# Machine-learning estimates for known or invented materials (not simulated directly)

We ran ML-r2SCAN with HSE06 band edges on the MnSi–InP(001) interface (remark: this method failed a lab check) and found that its n-SBH is 0.32 eV.
When the Pd2B–c-BN(001) interface is calculated with ML-r2SCAN with HSE06 band edges (remark: this method failed a lab check), the n-SBH is 2.98 eV.
When LaPd3 on Si(111), with segregated Al is calculated with ML-r2SCAN with HSE06 band edges (remark: this method failed a lab check), the n-SBH is 0.63 eV.
When the W–diamond(110) interface is calculated with ML-r2SCAN with HSE06 band edges (remark: this method failed a lab check), the n-SBH is 4.35 eV.
When RhSn2 on GaAs(001) is calculated with ML-r2SCAN with HSE06 band edges (remark: this method failed a lab check), the n-SBH is 0.72 eV.
We ran ML-r2SCAN with HSE06 band edges on Ca5Si3 on 4H-SiC(000-1) (remark: this method failed a lab check) and found that its n-SBH is 2.42 eV.
We ran ML-r2SCAN with HSE06 band edges on the Ni4B3–CdS(0001) interface (remark: this method failed a lab check) and found that its n-SBH is 0.24 eV.
When WGe2 on ZnSe(110) is calculated with ML-r2SCAN with HSE06 band edges (remark: this method failed a lab check), the n-SBH is 1.03 eV.